These calculated values have been blurred a little, so none is exact

diamond cubic Si (Fd-3m), Te on Si's site next to interstitial C | approximate HSE | binding energy (positive if they attract) (Fermi level at the valence band's top) 0.65 eV
monoclinic zirconium dioxide (P2₁/c, No. 14), substitutional Ga impurity at the Zr site next to a substitutional Mg impurity at the Zr site | approximate HSE (remark: the host may rearrange around Ga_Zr–Mg_Zr(0)) | binding energy (positive if they attract) (between neutral defects) 0.72 eV
hexagonal boron nitride, substitutional O impurity at the N site next to a substitutional O impurity at the N site | approximate HSE | binding energy (positive if they attract) (O_N(0) + O_N(0) → O_N–O_N(0)) 1.61 eV
rock salt magnesia, substitutional Al impurity at the Mg site next to a Mg vacancy | approximate HSE | binding energy (positive if they attract) (Al_Mg(+1) + v_Mg(+1) → Al_Mg–v_Mg(+2)) -0.26 eV
ZnTe (F-43m), P on Te's site next to a vacancy of Zn | approximate HSE (remark: the host may rearrange around P_Te–v_Zn(+1); P_Te–v_Zn can rearrange into a lower defect) | binding energy (positive if they attract) (Fermi level at the valence band's top) 1.07 eV
wurtzite GaN (P63mc), Ca on Ga's site next to Sn on Ga's site | approximate HSE | binding energy (positive if they attract) (Ca_Ga(-1) + Sn_Ga(+1) → Ca_Ga–Sn_Ga(0)) 0.86 eV
α-aluminum oxide (R3̄c, No. 167), substitutional C impurity at the O site next to a substitutional Zr impurity at the Al site | approximate HSE (remark: C_O–Zr_Al(+5) may not be converged; the host may rearrange around C_O–Zr_Al(+5); C_O(+4) may not be converged) | binding energy (positive if they attract) (C_O(+4) + Zr_Al(+1) → C_O–Zr_Al(+5)) -1.33 eV
w-aluminum nitride, substitutional Ca impurity at the Al site next to interstitial H | approximate HSE | binding energy (positive if they attract) (Ca_Al(-1) + H_i(-1) → Ca_Al–H_i(-2)) -0.41 eV